Within ML-r2SCAN, Pt2TiGe [P4/mmm] is found to have a Drude plasma frequency of 4.19 eV. Ti2PdP2 [P4/mbm] was studied in ML-r2SCAN, where its Drude plasma frequency equals 2.32 eV. Within ML-r2SCAN, In$_2$Sr$_6$Ba$_9$Cs$_4$ [P2/c] is found to have a Drude plasma frequency of 1.07 eV. Within ML-r2SCAN, Cu$_3$GdSr$_2$O$_7$ [P4mm] is found to have a Drude plasma frequency of 2.24 eV. Cu$_2$Pd$_8$Si [C2/m] was studied in ML-r2SCAN, where its Drude plasma frequency equals 4.04 eV. Within ML-r2SCAN, PdCr$_2$S [R3m] is found to have a Drude plasma frequency of 2.14 eV. Within ML-r2SCAN, RhAgZn2 [P4/mmm] is found to have an unscreened plasma frequency ω$_p$ from the r²SCAN functional of 5.86 eV. Within ML-r2SCAN, Ta14Nb2Ag7Au [C2/m] is found to have a Drude plasma frequency of 3.44 eV. Within ML-r2SCAN, MoSr$_3$Te$_5$ [Amm2] is found to have a Drude plasma frequency of 1.55 eV. Within ML-r2SCAN, InNb$_{14}$Ti [P4/mmm] is found to have a Drude plasma frequency of 5.11 eV. Ta$_{13}$Zr$_3$SiB$_{12}$ [P6$_3$/mmc] was studied in ML-r2SCAN, where its Drude plasma frequency equals 2.97 eV. Ni$_6$CoFe [Cmcm] was studied in ML-r2SCAN, where its Drude plasma frequency equals 6.20 eV.